Estimated by a model fitted to DFT

Formula  Symmetry  Case  Method  Result
cubic diamond (carbon)  -  complex of sulfur at a substitutional site and lithium in an interstitial position  estimated HSE06  binding energy Eb (energy released on pairing) for n-type limit, EF = Ec 3.06 eV
molybdenite (molybdenum(IV) sulfide)  P63/mmc, hexagonal  complex of a gallium-on-molybdenum substitution and nickel in an interstitial position  surrogate HSE06  binding energy Eb (energy released on pairing) for (Ga_Mo–Ni_i)′′ formed from Ga_Mo′′ + Ni_i× 1.15 eV
rock-salt magnesia  -  complex of a tin-on-magnesium substitution and a zirconium-on-magnesium substitution  ML-estimated HSE06  binding energy Eb (energy released on pairing) for neutral pair from neutral constituents 0.76 eV
β-Si3N4  P63/m  P on N's site next to interstitial vanadium (V, which isn't a vacancy)  ML-predicted HSE06  binding energy Eb (energy released on pairing) for (P_N–vanadium_i)′ formed from P_N× + vanadium_i′ 1.14 eV
4H-silicon carbide  P63mc, hexagonal  complex of a beryllium-on-silicon substitution and a nickel-on-carbon substitution  estimated HSE06  binding energy Eb (energy released on pairing) for neutral pair from neutral constituents 4.14 eV
zinc-blende SiGe  F-43m  Ga on Si's site next to O on Si's site, an ordered alloy  estimated HSE06  binding energy Eb (energy released on pairing) for (Ga_Si–O_Si)• formed from Ga_Si′ + O_Si•• 0.72 eV
cubic gallium(III) arsenide  -  complex of fluorine in an interstitial position and lithium in an interstitial position  surrogate HSE06  binding energy Eb (energy released on pairing) for (F_i–Li_i)× formed from F_i′ + Li_i• 0.55 eV
diamond-cubic germanium  -  complex of tin at a substitutional site and tellurium at a substitutional site  ML-predicted HSE06  binding energy Eb (energy released on pairing) for (Sn_Ge–Te_Ge)•• formed from Sn_Ge× + Te_Ge•• 0.06 eV
rhombohedral lanthanum aluminum oxide  R-3c, rhombohedral  complex of a lutetium-on-lanthanum substitution and a strontium-on-lanthanum substitution  ML-predicted HSE06  binding energy Eb (energy released on pairing) for neutral pair from neutral constituents 0.12 eV
tetragonal strontium titanium oxide  -  complex of a chlorine-on-oxygen substitution and a nitrogen-on-oxygen substitution  surrogate HSE06  binding energy Eb (energy released on pairing) for neutral pair from neutral constituents 1.9 eV
diamond cubic silicon  Fd-3m, cubic  complex of palladium at a substitutional site and nitrogen in an interstitial position  estimated HSE06  binding energy Eb (energy released on pairing) for (Pd_Si–N_i)• formed from Pd_Si× + N_i• 1.28 eV
alpha-aluminium oxide  -  complex of a sodium-on-aluminum substitution and beryllium in an interstitial position  estimated HSE06  binding energy Eb (energy released on pairing) for (Na_Al–Be_i)× formed from Na_Al′′ + Be_i•• 2.48 eV
m-zirconium oxide  -  complex of a magnesium-on-zirconium substitution and a rhenium-on-zirconium substitution  estimated HSE06  binding energy Eb (energy released on pairing) for neutral pair from neutral constituents 4.76 eV
ceria (cerium(IV) oxide)  Fm-3m, cubic  complex of a copper-on-cerium substitution and a tungsten-on-cerium substitution  ML-HSE06  binding energy Eb (energy released on pairing) for (Cu_Ce–W_Ce)× formed from Cu_Ce′′ + W_Ce•• 1.1 eV
wurtzite gallium(III) nitride  P63mc, hexagonal  complex of a carbon-on-nitrogen substitution and a tellurium-on-nitrogen substitution  ML-HSE06  binding energy Eb (energy released on pairing) for neutral pair from neutral constituents 3.04 eV
cubic BAs  F-43m  Se on As's site next to a vacancy of B  ML-HSE06  binding energy Eb (energy released on pairing) for neutral pair from neutral constituents 2.76 eV